A fitted model's guesses for possibly hypothetical materials.

ML-r2SCAN+U run on cubic AlO4V2 (Fd-3m, #227), neutral vanadium vacancy (Vac_V), V-rich finished: change of net moment = 1.76 μB
ML-r2SCAN run on orthorhombic In5Mg10Pd10RhSe2 (Ima2, #46) finished: mean sound speed = 2.34 km/s
ML-r2SCAN run on monoclinic Ag6Ga5 (C2/m, #12) finished: resistivity times mean free path along best axis = 11.4 ×10⁻¹⁶ Ω m²
ML-r2SCAN+U+rVV10 run on Mn5TiCl12 (C2/m) finished: elastic constant (C44) = 8.3 GPa
ML-r2SCAN+rVV10 and r2SCAN run on rhombohedral InO3Sb (R-3, #148) finished: mean longitudinal polar phonon = 64.4 meV
ML-r2SCAN+rVV10 and r2SCAN run on GaSCl (Cmc21) finished: total infrared intensity = 659 km/mol
ML-r2SCAN+rVV10 run on cubic F6Li2Pt (Fm-3m, #225) finished: zero point energy = 58.3 meV/atom
ML-r2SCAN+U run on monoclinic AsBrCo2O4 (P21/m, #11) finished: largest spin moment within a sphere = 2.55 μB
ML-r2SCAN+U run on orthorhombic BaCuLa2O5(010) (Immm, #71), from the bulk band edges finished: electron affinity = 2.83 eV
ML-r2SCAN+rVV10 run on C15H14ClNO4 (P1) finished: elastic constant (C33) = 24 GPa
ML-r2SCAN with HSE06 band edges run on YOF (P4/nmm), interstitial H, in the growth that favours it most (remark: further charges may be stable) finished: formation energy with Fermi level at valence band top (charge -1) = 5.93 eV
ML-r2SCAN run on Co2PSe3 (P21) finished: elastic constant (C44) = 79.5 GPa
ML-HSE06 run on tetragonal Ca4F10Mn(310) (I4/m, #87), from the bulk band edges finished: electron affinity = 0.55 eV
ML-r2SCAN run on Pd3Zn (Pm-3m) finished: permittivity at 633 nm (ε2) = 18.4
ML-r2SCAN run on triclinic B3BaNa4O24Ta2V6 (P1, #1) finished: lead of parallel spins over the best other order = 0 meV per magnetic atom
ML-r2SCAN+U run on monoclinic FeLiO8S2 (C2/m, #12) finished: vibrational free energy (1000 K) = -152 meV/atom
ML-r2SCAN run on trigonal Ni14Pt14Sn7Ta3 (P-3m1, #164) finished: interband ε2 (5 eV) = 9.0
ML-r2SCAN+rVV10 shifted to the HSE06 gap run on orthorhombic CaCl5CsTl2 (Immm, #71) finished: onset of direct absorption at 1 per μm = 4.89 eV
ML-r2SCAN+U+rVV10 run on monoclinic Br6NaPuRb2 (P21/c, #14) finished: distance to the next valence band of its spin = 0.000 eV
ML-r2SCAN run on tetragonal Pb4Sn5 (I4/mmm, #139) finished: interband ε2 (1 eV) = 61
ML-r2SCAN shifted to the HSE06 gap run on orthorhombic AgBiPtS4 (Imma, #74) finished: refractive index at long wavelengths = 3.29
ML-r2SCAN run on orthorhombic GaIr2 (Pmma, #51) finished: predicted band gap with spin-orbit coupling = 0.00 eV
ML-r2SCAN shifted to the HSE06 gap run on monoclinic CInNa2O7P (P21/m, #11) finished: onset of direct absorption at 10 per μm = 7.15 eV
ML-r2SCAN run on trigonal BiO6SbTe (P-31c, #163) finished: highest polar longitudinal frequency = 638 cm-1